a film of HfOs on CdSe (000-1) was studied in ML-r²SCAN, where its areal energy density of the interface equals 0.46 J/m2. Ca1 Ge2 Mg3 Si6 Y8 (C2/m) was studied in ML-HSE, where its estimated Eg equals 0.00 eV. Within an ML model of the study of adsorption in HSE06+D4 (starting from r²SCAN+rVV10's structures), a (111) slab of Ca1 O4 Sc2 (Fd-3m) is found to have a H adsorption energy (HSE06+D4) of -0.15 eV. melt-quenched amorphous Si0.84W0.08Mg0.08O0.669N0.887 was studied in ML-r²SCAN+rVV10 (remark: a learned potential made the glass), where its density (d) equals 3.39 g/cm3.